Estimates for ideal, clean interfaces

ML-r2SCAN+rVV10 run on silica(110) (rutile structure)–barium(110) interface (remark: this method failed a lab check: a work of adhesion's change between two substrates) finished: interfacial cleavage energy = 1.19 J m⁻²
ML-r2SCAN+rVV10 run on trigonal titanium ditelluride (0001) on hexagonal technetium(0001) finished: work of separation (WoS) = 1.7 J m⁻²